Estimated by a model fitted to DFT

tetragonal Hf3Ge2(100) on top of cubic Ba3SnO(110) was studied in ML-predicted r²SCAN+rVV10, where its ideal work of separation (W_sep) equals 1.3 J m⁻².

Within ML-predicted r²SCAN+rVV10, TaN(11-20) (P-62m) on top of trigonal Ta2C(01-11) is found to have an ideal work of separation (W_sep) of 3.8 J m⁻².

hexagonal TaB2(0001) on top of monoclinic Ca3WO6(010) was studied in ML-predicted r²SCAN+rVV10 (remark: this method failed a lab check: work of separation), where its ideal work of separation (W_sep) equals 2.4 J m⁻².

Within ML-predicted r²SCAN+rVV10, W2C(111) with a Nb(110) overlayer (remark: this method has passed no lab check, and failed one on pairs that react) is found to have a separation work of 4.3 J m⁻².

Within ML-predicted r²SCAN+rVV10, trigonal Ho2O2Se(01-11) on top of orthorhombic CsCuO(110) is found to have an ideal work of separation (W_sep) of 0.4 J m⁻².

YB-terminated YB2(11−21) with a Pb(111) overlayer was studied in ML-predicted r²SCAN+rVV10 (remark: this method has passed no lab check, and failed one on pairs that react), where its separation work equals 1.3 J m⁻².

Within ML-predicted r²SCAN+rVV10, cubic Ba3SnO(110) on top of cubic Nb(100) is found to have an ideal work of separation (W_sep) of 1.3 J m⁻².

orthorhombic Pd3Te2(110) on top of hexagonal Pt2B(0001) was studied in ML-predicted r²SCAN+rVV10, where its ideal work of separation (W_sep) equals 2.6 J m⁻².